ML-r²SCAN+rVV10 gives K2CuCl3 in Pnma a mean electron mass of 0.43 electron masses.

an ML model of the study of adsorption in HSE06 (starting from r²SCAN's structures) predicts that the ScAsIr2Pt3(1 0 -1) surface in #13 has an adsorption energy of CO by HSE06 of -2.21 eV.

ML-r²SCAN+rVV10 with HSE06 band edges predicts that the PdBi2–single-layer BiOBr interface (remark: this method failed a lab check) has an electron barrier of -0.44 eV.

ML-r²SCAN+rVV10 with HSE06 band edges gives P4/nmm ZrSiSe(001) on R-3c InF3(01-12), fit 2 (remark: this method failed a lab check) an electron barrier of 0.31 eV.

ML-HSE06 gives Ag3NSO3 in #161 an electronic permittivity of 4.07.

ML-r²SCAN+rVV10 with HSE06 band edges predicts that the CaSnO3(001) (orthorhombic perovskite type)/Cu(111) interface has an electron barrier of 0.81 eV.

ML-r2SCAN gives Pd5CuCd3 in #107 a mean linear thermal expansion at 300 K of 14.7 ppm/K.

ML-HSE06 gives Zr6CuC4 in #148 an energy of formation of -0.71 eV per atom.

ML-r2SCAN gives K2ZnSnO3 in #198 a shear modulus of 15.5 GPa.

ML-r²SCAN, quasi-harmonic to first order predicts that Ba6Nb10GaSb10 in #8 has a mean linear thermal expansion at 300 K by r2SCAN of 10.0 10⁻⁶/K.

ML-HSE06 gives Sr on Ag's site in Ag2MgSiSe3S in Cm (remark: further charges may be stable) a transition level above valence band (+1/0) of 1.89 eV.

ML-HSE06 gives the SrSe(1 1 0) surface in #225 (from the bulk band edges) an ionization potential of 5.09 eV.